Machine-learning estimates for real and hypothetical materials

ScNiPt2 (Cmcm) | ML-r2SCAN meta-GGA | unscreened plasma frequency 3.79 eV
Co(0001)/NaTaO3(010) | ML-r2SCAN+rVV10 with HSE06 band edges | n-type Schottky barrier height 0.40 eV
Cs3RhH6 (Fm-3m) | ML-HSE06 with spin-orbit coupling where it matters, over all directions | me* 0.72 m₀
Pd(111)/zinc blende-structured SiC(110) | ML-r2SCAN+rVV10 (remark: this method failed a lab check) | work of interfacial separation per unit area 3.75 J/m^2
La56Si26B18 glass (at.%) | ML-r2SCAN meta-GGA (remark: a learned potential made the glass; the modulus is about 15% above a fully relaxed glass's) | Young modulus 44.4 GPa
Ge covered by a-Ta0.6Ge0.4O2.3 | ML-r2SCAN with hybrid band edges (remark: a learned potential made the glass; this method failed a lab check) | electron tunneling barrier 1.84 eV
MnPdAu (P1) | ML-r2SCAN meta-GGA | electrical resistivity at 300 K 11.5 μΩ·cm
Y9Rb2CsS12 (Cmcm, No. 63) | ML-r2SCAN meta-GGA | estimated energy gap 0.00 eV
Ca8Ge15OsO40 (Pm, No. 6) | ML-r2SCAN meta-GGA | direction-averaged coefficient of linear thermal expansion (CLTE) at room temperature 7.2 ppm/°C
ScTi3 (Pm-3n, No. 223), Sc_Ti–Ti_Sc double antisite, charge: 0 | ML-r2SCAN meta-GGA | close anti-site pair energy 0.30 eV
Mo4HfAs2 (P4_2/mnm, No. 136) | ML-r2SCAN meta-GGA | estimated energy gap 0.00 eV
AlZnScY (F-43m, No. 216) | ML-HSE06 hybrid DFT | estimated energy gap 0.00 eV
tetragonal BaHfN2(001)/PbFCl-type BaHBr(101) junction, fit 4 | ML-r2SCAN+rVV10 with HSE06 band edges | valence band step from the substrate to the film 3.11 eV
CdCu2SiTe2S2 (Fmm2, No. 42), In at the Cd position | ML-HSE06 hybrid DFT (remark: further charges may be stable) | trap level Et − Ev (−/0) 0.84 eV
V2PtMgO8 (C2/m, No. 12) | ML-r2SCAN+U | estimated energy gap 2.07 eV
Ti6InBi (Amm2), (001) surface | ML-r2SCAN meta-GGA | Ead of H using r²SCAN -1.29 eV
tetragonal WSi2(001)/orthorhombic Ba2ZnBi2(010) stack | ML-r2SCAN+rVV10 with HSE06 band edges (remark: this method failed a lab check) | n-type Schottky barrier height 0.17 eV
KTlSbF5 (Cmcm, No. 63) | ML-HSE06 hybrid DFT | estimated energy gap 5.32 eV
magnesium fluoride (P4_2/mnm, No. 136), F vacancy, optimal growth conditions for forming the defect | ML-r2SCAN with HSE06 band edges (remark: further charges may be stable) | ΔHf (EF = E_VBM + Eg/2) -0.69 eV
ZrEr3N4 (Cmmm, No. 65) | ML-r2SCAN meta-GGA | modulus of rigidity (G) 159 GPa
Zr4La4MgO15 (P-3c1, No. 165) | ML-r2SCAN meta-GGA | static dielectric constant 35.7
Lu4Ca3O9 (Cmm2, No. 35) | ML-r2SCAN, quasi-harmonic to first order | average linear CTE at room temperature (r2SCAN) 8.9 ppm/°C
amorphous Ga37S35Te28 | ML-r2SCAN meta-GGA (remark: a learned potential made the glass) | static dielectric constant ε0 13.8
Ga11Li6Rb5S22 (C2, No. 5) | ML-r2SCAN meta-GGA | me* 0.37 m₀